According to ML-r²SCAN with hybrid band edges, a-Sm0.6Ti0.4O1.7/GaN (remark: a learned potential made the glass; this method failed a lab check; 4f levels left out) has a conduction band offset (CBO, Sm0.6Ti0.4O1.7 relative to GaN) of 1.3 eV. At the ML-r²SCAN+U level, monoclinic Li4Cr3Sb3O16 (space group #8) shows an effective mass of electrons of 9 m₀. At the ML-HSE06 + spin-orbit coupling level, AlAs0.8125Sb0.1875/In0.5625Ga0.4375P on AlAs0.625P0.375(001) (remark: this method failed a lab check) shows a valence band offset ΔE_v (positive if lower in In0.5625Ga0.4375P) of 0.3 eV. At the ML-r²SCAN+rVV10 with HSE06 band edges level, monolayer WSi2N4 on 1T-TaS2 (remark: this method failed a lab check) shows an electron injection barrier of 2.2 eV. According to ML-r²SCAN+rVV10, SeTe2 (1T polytype, 2 layers) (remark: this method failed a lab check) has a work of separation of 0.34 J/m2. At the ML-DFT-r2SCAN level, ZrNi2Ga/Ga2AsP(110) shows an areal energy density of the interface of 0.5 J/m2. At the ML-r²SCAN+U level, monoclinic Ca4Fe2O7 (space group #11) shows a bulk modulus B of 102 GPa. According to ML-DFT-r2SCAN, MoP/Si(111), with C segregated at the interface has an areal energy density of the interface of 1.4 J/m2. At the ML-DFT-r2SCAN level, orthorhombic W13Mo3 (space group #38) shows an E_f of 0.0 eV/atom. According to ML-r²SCAN+rVV10, melt-quenched amorphous 54SnO2-37HfO2-9ZrO2 (mol%) (remark: a learned potential made the glass) has a Young's modulus of 135 GPa. At the ML-DFT-r2SCAN level, a tetragonal TbZr4Sc4B24Mo14(001) slab (space group #99) shows a surface energy γ of 1.9 J/m2. At the ML-DFT-r2SCAN level, a-Ca82Ti13La5 (remark: a learned potential made the glass) shows a ρ of 2.0 g/cm^3. According to ML-DFT-HSE06, monoclinic Ca3AuO (space group #14) has a predicted VBM–CBM gap of 0.0 eV. According to ML-r²SCAN with HSE06 band edges, Pd2Ge on GaN(000-1) (remark: this method failed a lab check) has an electron injection barrier of 2.2 eV. According to ML-r²SCAN+rVV10 with HSE06 band edges, a film of Ni(001) on KBr(110) has an electron injection barrier of 1.9 eV. At the ML-r²SCAN+rVV10 level, cubic Ga4Sb3As (space group #215) (remark: without LO-TO splitting) shows a highest phonon wavenumber at q = 0 (without LO–TO splitting) of 238 1/cm. According to ML-r²SCAN+U, the (110) surface of BaCuV2O7 (space group Pnma) has an ionization energy of 6.7 eV. At the ML-DFT-r2SCAN level, monoclinic Mn2US5 (space group #15) shows a bulk modulus B of 64 GPa. At the ML-DFT-HSE06 level, a missing Rb atom (v_Rb) in orthorhombic Rb3BO3 (space group #63) (remark: further charges may be stable) shows a trap level E_t − E_v (0/1+) of 0.0 eV. At the ML-DFT-HSE06 level, a triclinic H5Sb3O10(01-1) slab (space group #2) (from the bulk band edges) shows an ionization energy of 8.7 eV. At the ML model of a dielectric-dependent hybrid + spin-orbit coupling level, the β-AlGaO3/β-AlInxGa1−xO3 (x = 0.25) heterojunction, strained to β-Al0.5In0.5GaO3 (−201) (remark: this method failed a lab check) shows a conduction band offset ΔE_c (positive if lower in β-AlGaO3) of -0.1 eV. According to ML-r²SCAN+rVV10, ScN(100)/TiAl3(001) (remark: this method failed a lab check) has a work of separation of 2.0 J/m2. According to ML-DFT-r2SCAN, orthorhombic Li2ZnTi2O6 (space group #20) has an ε(0) of 28. At the ML-r²SCAN+rVV10 with HSE06 band edges level, a film of Pd3S(001) on LaYO3(100) (remark: this method failed a lab check) shows an electron injection barrier of 3.7 eV. According to ML-DFT-r2SCAN, hexagonal Cs2AcF6 (space group #189) has a predicted VBM–CBM gap of 0.0 eV. According to ML-r²SCAN with HSE06's shift, melt-quenched amorphous 82.4SiO2–12.9B2O3–4.7Al2O3 (mol%) (remark: a learned potential made the glass; this method failed a lab check) has a predicted optical gap E_opt from Tauc extrapolation of 7.8 eV. According to ML-DFT-r2SCAN, Ag2TeO3 (space group P21/c) has an effective mass of electrons of 1.1 m₀. According to ML-DFT-r2SCAN, the (211) surface of Sc12Fe6Mg (space group Im-3) has an E_vac − E_F of 3.2 eV. At the ML-r²SCAN+rVV10 level, melt-quenched amorphous 25Al2O3–45SiO2–30ZrO2 (mol%) (remark: a learned potential made the glass) shows a ρ of 3.4 g/cm^3. At the ML-DFT-r2SCAN level, a trigonal LaZrRhZn3(11-22) slab (space group #164) shows a surface energy γ of 1.3 J/m2. At the ML-DFT-r2SCAN level, an orthorhombic Ca3Cu4Zn4(210) slab (space group #71) shows a surface energy γ of 0.9 J/m2. According to ML-DFT-r2SCAN, tetragonal UFeGe (space group #82) has a Drude plasma frequency of 1.5 eV.